Q: What does ML-HSE06 give for amorphous La51Si49 oxynitride with 22% N (remark: a learned potential made the glass)?
A: The predicted energy gap including band tails is 4.4 eV.